# Learned estimates of DFT results for known or invented materials

* Y8TaSc7O24(201) slab in P-1: ML-DFT (r2SCAN) VBM depth below vacuum 2.9 eV
* FCl in Cmcm: ML-r²SCAN+rVV10 (remark: without LO-TO splitting) top zone-centre optical mode 514 cm⁻¹